intermetallic BaPtCr3 (I4mm) by ML-r2SCAN meta-GGA => resistivity–mean free path product (ρλ) 32.1 ×10⁻¹⁶ Ω m²
ZnRuTe (F-43m) by ML-r2SCAN meta-GGA => resistivity–mean free path product (ρλ) 12.6 ×10⁻¹⁶ Ω m²
yttrium nickel iridium boride (Y2NiIr4B4) (Fmmm) by ML-r2SCAN meta-GGA => resistivity–mean free path product (ρλ) 22.2 ×10⁻¹⁶ Ω m²
intermetallic NdMg5Ir (Cmcm) by ML-r2SCAN meta-GGA => resistivity–mean free path product (ρλ) 22.3 ×10⁻¹⁶ Ω m²
Hf3Sb6Mo3Ru3S2 (Cmm2) by ML-r2SCAN meta-GGA => resistivity–mean free path product (ρλ) 61.5 ×10⁻¹⁶ Ω m²
Ge36Si2SnY12 (P4_2/mnm) by ML-r2SCAN meta-GGA => resistivity–mean free path product (ρλ) 21.5 ×10⁻¹⁶ Ω m²
YAs2P3 (P21/m) by ML-r2SCAN meta-GGA => resistivity–mean free path product (ρλ) 479 ×10⁻¹⁶ Ω m²
LaMg2ScTi63 (R3) by ML-r2SCAN meta-GGA => resistivity–mean free path product (ρλ) 29.6 ×10⁻¹⁶ Ω m²